Surrogate-model predictions for possibly hypothetical materials:

| Formula | Space group | Case | Functional | Remark | Transition level ε(-1/0) measured from the VBM [eV] |
|---|---|---|---|---|---|
| Ca4Si2O7F2 | P21/c | N on O's site | ML-DD-RSH-CAM | further charges may be stable | 4.33 |
| KAsF6 | R-3m | C on As's site | ML-DD-RSH-CAM | further charges may be stable | 6.32 |
| Sn5V8O22 | P63/m | V vacancy | ML-hybrid DFT (HSE06) | further charges may be stable | 1.28 |
| K$_2$GeF$_6$ | P$\bar{3}$m1 | substitutional O impurity at the F site | ML-r²SCAN with HSE06 band edges | further charges may be stable | 4.82 |
| La$_4$Al$_2$O$_9$ | P2$_1$/c | substitutional Ag impurity at the Al site | ML-hybrid DFT (HSE06) | further charges may be stable | 1.94 |
| antifluorite Be$_2$C | - | substitutional Si impurity at the C site | ML-r²SCAN with HSE06 band edges | further charges may be stable | 2.19 |
| SrZn$_2$Sb$_2$ | Cc | substitutional Ru impurity at the Sb site | ML-hybrid DFT (HSE06) | further charges may be stable | 0.07 |
| BeS | F$\bar{4}$3m | substitutional Ca impurity at the Be site | ML-r²SCAN with HSE06 band edges | further charges may be stable | 4.37 |
| ZnFeAlO$_4$ | Cmcm | substitutional N impurity at the O site | ML-hybrid DFT (HSE06) | further charges may be stable | 1.36 |
| barium hexafluorostannate (BaSnF6) | R-3, rhombohedral | antimony on the tin site | ML-DD-RSH-CAM | further charges may be stable | 8.61 |
| Cu3Al15TeS23 | P1 | S on Al's site | ML-r²SCAN+rVV10 with HSE06 band edges | further charges may be stable | 0.93 |
| GaAl3N4 | Pm | Fe on Ga's site | ML-r²SCAN with HSE06 band edges | further charges may be stable | 3.64 |